Estimates for ideal, clean interfaces

Pd3Te2(010)/Ti5Se4(110) junction by ML-r²SCAN+rVV10 → work of separation W_sep 1.43 J m⁻²
Ir(100)/rhombohedral CuAlO2(11-20) junction by ML-r²SCAN+rVV10 (remark: this method failed a lab check: work of separation) → work of separation W_sep 1.94 J m⁻²
Pt3Sn(111) on Mo-ended SrMoO3(001) (cubic perovskite structure) by ML-r²SCAN+rVV10 (remark: this method has passed no lab check, and failed one on pairs that react) → work of separation W_sep 1.86 J m⁻²
FeCo(110)/Cs2O(0001) junction by ML-r²SCAN+rVV10 (remark: this method failed a lab check: work of separation) → work of separation W_sep 0.6 J m⁻²
Ti5Al2C3(0001)/MnIr(110) junction by ML-r²SCAN+rVV10 → work of separation W_sep 4.93 J m⁻²
TaMoN(001)/TaN(10-10) [P-62m] junction by ML-r²SCAN+rVV10 → work of separation W_sep 2.42 J m⁻²
Cmcm YGe(111) on Cmcm TiSi2(010) by ML-r²SCAN+rVV10 → work of separation W_sep 2.58 J m⁻²
TiSe(10-10)/Cr(100) junction by ML-r²SCAN+rVV10 → work of separation W_sep 1.94 J m⁻²